Machine-learning estimates for materials that may not exist.

P63/mmc MoSe2(0001) on Pnma Sr2Sn(001) was studied in ML-r2SCAN+rVV10 (remark: this method failed a lab check), where its work of separation W_sep equals 0.64 J/m2. ZrSnSeS3 in Pmn2_1 was studied in ML-DFT-HSE06, where its predicted energy gap equals 0.75 eV.